Properties predicted by machine learning for possibly hypothetical materials (not simulated directly).

[ML-DFT-r2SCAN] yttrium(III) fluoride (YF3) in Pnma, at T = 300 K: lattice thermal diffusivity = 1.66 mm²/s
[ML-DFT-r2SCAN] YNb3S6 in P63/mcm, at 300 K: lattice thermal diffusivity = 7.1 mm²/s
[ML-DFT-r2SCAN] Sr3SbAlS3 in P-1, at 300 K: lattice thermal diffusivity = 1.36 mm²/s
[ML-r2SCAN+rVV10] ordered SrI1.5Br0.5 in C2/m, at T = 300 K: lattice thermal diffusivity = 1.06 mm²/s
[ML-DFT-r2SCAN] NiAu2F8 (nickel gold fluoride) in P2_1/c, at T = 300 K: lattice thermal diffusivity = 0.75 mm²/s
[ML-DFT-r2SCAN] Li2Ni3HgBi13Se4S21 in P3, at 300 K: lattice thermal diffusivity = 0.46 mm²/s
[ML-DFT-r2SCAN] SrPtGeO6 in P312, at T = 300 K: lattice thermal diffusivity = 2.67 mm²/s
[ML-r2SCAN+U] FeAs3O6 in Cmc2_1, at T = 300 K: lattice thermal diffusivity = 0.79 mm²/s
[ML-DFT-r2SCAN] BaMg2O3 (barium magnesium oxide) in Immm, at T = 300 K: lattice thermal diffusivity = 3.51 mm²/s
[ML-DFT-r2SCAN] HoBi2O4I in Pc, at T = 300 K: lattice thermal diffusivity = 1.63 mm²/s
[ML-r2SCAN+rVV10] Ca2WS4 (calcium tungsten sulfide) in I-42m, at T = 300 K: lattice thermal diffusivity = 1.19 mm²/s
[ML-r2SCAN+rVV10] Ca4Te3O in Pnnm, at T = 300 K: lattice thermal diffusivity = 1.48 mm²/s
[ML-r2SCAN+U] CoMnB2O5 in P-1, at T = 300 K: lattice thermal diffusivity = 1.78 mm²/s
[ML-r2SCAN+rVV10] Rb2Se2 (rubidium selenide) in P-62m, at T = 300 K: lattice thermal diffusivity = 0.73 mm²/s
[ML-DFT-r2SCAN] Sr2La2MgW2O12 in R-3, at T = 300 K: lattice thermal diffusivity = 0.93 mm²/s
[ML-DFT-r2SCAN] Eu3UO6Cl3 in P6_3/m, at T = 300 K: lattice thermal diffusivity = 0.81 mm²/s
[ML-DFT-r2SCAN] Pm5Bi10Br3O20F2 in P4/mmm, at 300 K: lattice thermal diffusivity = 1.37 mm²/s
[ML-DFT-r2SCAN] CaLiSb (calcium lithium antimonide) in Pnma, at T = 300 K: lattice thermal diffusivity = 2.39 mm²/s
[ML-DFT-r2SCAN] Y3VO7 (yttrium vanadium oxide) in C222_1, at T = 300 K: lattice thermal diffusivity = 0.95 mm²/s
[ML-DFT-r2SCAN] Al2HfO5 (aluminum hafnium oxide) in Cmc2_1, at T = 300 K: lattice thermal diffusivity = 2.96 mm²/s
[ML-DFT-r2SCAN] Ca2SiSc2O7 in P-421m, at 300 K: lattice thermal diffusivity = 0.91 mm²/s
[ML-DFT-r2SCAN] La4Ta5Zn2GeN15 in P2_1, at T = 300 K: lattice thermal diffusivity = 1.20 mm²/s
[ML-DFT-r2SCAN] CuMgSbS4 in Imma, at T = 300 K: lattice thermal diffusivity = 2.81 mm²/s
[ML-DFT-r2SCAN] Na4ZrO4 (sodium zirconium oxide) in P-1, at T = 300 K: lattice thermal diffusivity = 1.58 mm²/s
[ML-DFT-r2SCAN] Mn2HfO4 (manganese hafnium oxide) in Pbca, at T = 300 K: lattice thermal diffusivity = 1.63 mm²/s
[ML-DFT-r2SCAN] CsNdO2 (cesium neodymium oxide) in R-3m, at T = 300 K: lattice thermal diffusivity = 2.75 mm²/s
[ML-DFT-r2SCAN] ordered Cd0.5Zn0.5O in I-42d, at T = 300 K: lattice thermal diffusivity = 4.4 mm²/s
[ML-DFT-r2SCAN] BBi2O4Br in P4/mmm, at T = 300 K: lattice thermal diffusivity = 1.74 mm²/s
[ML-r2SCAN+rVV10] KSnP (potassium tin phosphide) in Ama2, at T = 300 K: lattice thermal diffusivity = 1.83 mm²/s
[ML-DFT-r2SCAN] Y2GeO4(PbO3) in P-1, at T = 300 K: lattice thermal diffusivity = 0.95 mm²/s
[ML-DFT-r2SCAN] Gd3Si2O8Br in Ima2, at T = 300 K: lattice thermal diffusivity = 0.73 mm²/s
[ML-DFT-r2SCAN] Ac6IrO12 in R-3, at 300 K: lattice thermal diffusivity = 1.79 mm²/s